- In2Se2S in I4_1md, Se-site As: ML-hybrid DFT (HSE06) (remark: further charges may be stable) (0/+1) donor level above the valence band 0.63 eV
- Ca3PF3 in P21/m, F vacancy: ML-r2SCAN+rVV10 with HSE06 band edges (remark: further charges may be stable) (0/+1) donor level above the valence band 1.39 eV
- GaAl3N4 in Pm, Si on Ga's site: ML-r2SCAN with HSE06 band edges (remark: further charges may be stable) (0/+1) donor level above the valence band 4.89 eV
- CsRbBiPPb2S8 in P2_1/c, S antisite on the P site: ML-r2SCAN+rVV10 with HSE06 band edges (remark: further charges may be stable) (0/+1) donor level above the valence band 1.01 eV
- Na4GeO4 in P-1, Na-site Ca: ML-r2SCAN with HSE06 band edges (remark: further charges may be stable) (0/+1) donor level above the valence band 4.49 eV
- MgZn3S4 in I-42m, S self-interstitial: ML-r2SCAN with HSE06 band edges (remark: further charges may be stable) (0/+1) donor level above the valence band 0.56 eV
- InAl3As4 in P-43m, As self-interstitial: ML-hybrid DFT (HSE06) (remark: further charges may be stable) (0/+1) donor level above the valence band 0.98 eV
- LiCl·H2O in Cmcm, O-site N: ML-hybrid DFT (HSE06) (remark: further charges may be stable) (0/+1) donor level above the valence band 2.29 eV
- Ba3AlF9 in Pnma, W on Al's site: ML-DD-RSH-CAM (remark: further charges may be stable) (0/+1) donor level above the valence band 6.83 eV
- YBiSe3 in P2_1/m, Se-site F: ML-r2SCAN+rVV10 with HSE06 band edges (remark: further charges may be stable) (0/+1) donor level above the valence band 1.55 eV
- AgAlS2 in I-42d, Cr on Al's site: ML-DD-RSH-CAM (remark: further charges may be stable) (0/+1) donor level above the valence band 0.57 eV
- CdZn7P16 in C2, P self-interstitial: ML-r2SCAN with HSE06 band edges (remark: further charges may be stable) (0/+1) donor level above the valence band 0.92 eV
- La7AlAs8 in F-43m, La-site Mg: ML-DD-RSH-CAM (remark: further charges may be stable) (0/+1) donor level above the valence band 0.04 eV
- Be3ReO2(OH)N2 in Pm, Re vacancy: ML-hybrid DFT (HSE06) (remark: further charges may be stable) (0/+1) donor level above the valence band 1.18 eV
- Ta9VO25 in I-4, F on O's site: ML-hybrid DFT (HSE06) (remark: further charges may be stable) (0/+1) donor level above the valence band 3.05 eV
- CuGaSe2 in I-42d, Cu-site Ni: ML-r2SCAN with HSE06 band edges (remark: further charges may be stable) (0/+1) donor level above the valence band 0.55 eV